Output of a DFT surrogate for real and hypothetical materials (not first-principles results):

With ML-DFT (r2SCAN), we obtain for a single manganese impurity atom in Zr (zirconium) in P6₃/mmc a solution energy E_sol (elemental solute reference) of 0.36 eV.